All values below are estimates from a machine-learned model of what the named method would give, not calculations or measurements. Some random noise has been added.

Question: For Hf on the Ge sublattice paired with a single Mn atom replacing Si at nearest-neighbour distance in SiGe, ordered as zinc blende (the real alloy is random), what is the pair binding energy (energy of the isolated neutral defects minus that of the neutral pair) in ML-estimated HSE06? Answer: 1.7 eV.
For one Zr atom in an interstitial position adjacent to substitutional Cu in silicon, we find the ML-estimated HSE06 neutral binding energy (referenced to the two isolated neutral defects, positive if pairing is favoured) to be 2.5 eV.
This section concerns the nearest-neighbour configuration of an extra S atom between lattice sites and Hf occupying one Ge site in SiGe (F-43m), whose pair binding energy (neutral charge states, negative if unbound) in ML-estimated HSE06 is 1.9 eV.
ML-estimated HSE06 | a complex of a single F interstitial and one Fe atom in an interstitial position at nearest-neighbour separation in SiGe, ordered as zinc blende (the real alloy is random) | binding energy (cost of moving the two defects far apart, all species neutral) | 0.71 eV
The table lists the ML-estimated HSE06 total complex binding energy (summed formation energies of the neutral constituents minus that of the neutral cluster) for a cluster of one Ga and three Al substituted next to a vacancy in Si as 4.86 eV.
The ML-estimated HSE06 prediction for the neutral-pair binding energy (positive when the pair is more stable than its separate neutral parts) of silicon containing the Pd interstitial and the W_i defect as nearest neighbours is 1.2 eV.
Result for a dopant-vacancy complex of composition Se2S2V in Si (Fd-3m) (remark: all defects neutral), ML-estimated HSE06 level, total binding energy: 10.76 eV.
Density functional theory with ML-estimated HSE06 puts the binding energy (separated minus paired, all defects neutral) for a pair of adjacent defects in SiGe comprising H substituting for Si and Li at an interstitial site at 1.82 eV.
Modelling substitutional Re on the Ge site adjacent to a single Be atom replacing Ge in SiGe, ordered as zinc blende (the real alloy is random) (remark: all defects neutral) with ML-estimated HSE06, one finds that the pair binding energy is about 0.59 eV.
For the trap binding energy (last interstitial only, all species neutral, positive if trapped) of the Nb interstitial trapped by a single Bi2V defect in Si, ML-estimated HSE06 yields 2.0 eV.
Estimated pair binding strength (energy by which the neutral pair lies below its separate neutral constituents) for Ca on a host lattice site and Be substituting for Ge on neighbouring sites in germanium (ML-estimated HSE06): 1.4 eV.
Checked the ML-estimated HSE06 binding energy of the added interstitial for an extra Au atom between lattice sites trapped by the Te3V complex in silicon (remark: all defects neutral) and got 2.2 eV.
As for the defect in Si (Fd-3m) made by adding an extra Mn atom between lattice sites to the dopant-decorated vacancy CV, the sequential binding energy (energy with which the preformed neutral cluster holds one further neutral interstitial) with ML-estimated HSE06 comes out at about 4.32 eV.
Density functional theory with ML-estimated HSE06 puts the pair dissociation energy (energy needed to split the neutral pair into isolated neutral defects) for a pair of adjacent defects in SiGe, ordered as zinc blende (the real alloy is random) comprising Co occupying one Ge site and Mg at a site normally held by Ge at 0.64 eV.
The table lists the ML-estimated HSE06 complex binding energy (sum of the two neutral formation energies minus that of the neutral pair) for Sn substituting for Si and Al on the Ge sublattice on neighbouring sites in SiGe as 0.0 eV.
